Estimated by a model fitted to DFT

crystal  method  remark  work of separation [J/m²]
AlB2(0001) (P6/mmm)/K2PtS2(001) (Immm) junction  surrogate r2SCAN+rVV10  this method failed a lab check: work of separation  0.5
NdZn(111) (Pm-3m)/TaB2(10-11) (P6/mmm) junction  surrogate r2SCAN+rVV10  -  2.6
CoGe2(110) (Cmce)/Ti2O(01-11) (P-3m1) junction  surrogate r2SCAN+rVV10  -  3.4
Ta2Si(112) (I4/mcm)/Na3P(0001) (P63/mmc) junction  surrogate r2SCAN+rVV10  this method failed a lab check: work of separation  2.1
TiH2(101) (I4/mmm)/YB2(10-11) (P6/mmm) junction  surrogate r2SCAN+rVV10  -  2
Ba2PCl(0001) (R-3m)/La2O2Te(103) (I4/mmm) junction  surrogate r2SCAN+rVV10  -  0.4
SrSn2As2(0001) (R-3m)/PbTi3O7(001) (P21/m) junction  surrogate r2SCAN+rVV10  this method failed a lab check: work of separation  0.5
Co2FeAl(100) (Fm-3m)/Ni3Sn4(100) (C2/m) junction  surrogate r2SCAN+rVV10  -  3.6
CoSi(100) (P213)/PdAs2(100) (Pa-3) junction  surrogate r2SCAN+rVV10  -  2.4
Cr3C2(101) (Pnma)/YPt3(100) (Pm-3m) junction  surrogate r2SCAN+rVV10  -  4.3
LiI(110) (Fm-3m)/Sc2S3(001) (Fddd) junction  surrogate r2SCAN+rVV10  -  0.4
CoAl(110)/Pb-ended tetragonal perovskite-type PbTiO3(100) stack  surrogate r2SCAN+rVV10  this method failed a lab check: a work of adhesion's change between two substrates  1.3
Ru(10-11) (P63/mmc)/MnAl(201) (P4/mmm) junction  surrogate r2SCAN+rVV10  -  4.4
Pm-3m ScRh3(110) on F-43m CdTe(110)  surrogate r2SCAN+rVV10  this method failed a lab check: work of separation  2.1
BiTi8O7(010) (Cmmm)/Y3TaO7(100) (C2221) junction  surrogate r2SCAN+rVV10  this method failed a lab check: work of separation  1.1
Sc2Te3(001) (Fddd)/Ge(110) (Fd-3m) junction  surrogate r2SCAN+rVV10  -  1.2